Surrogate-model predictions

According to surrogate r2SCAN+rVV10, a film of K2SiF6(111) on TiO2(110) (P42/mnm) has a separation work of 0.23 J/m^2. According to surrogate r2SCAN+rVV10, a film of GdGaO3(100) on SrCN2(01-12) has a separation work of 1.65 J/m^2. At the surrogate r2SCAN+rVV10 level, a film of TlF3(010) on Li3PO4(100) shows a separation work of 0.82 J/m^2. At the surrogate r2SCAN+rVV10 level, a film of KMgF3(110) on BaSiN2(010) shows a separation work of 0.45 J/m^2.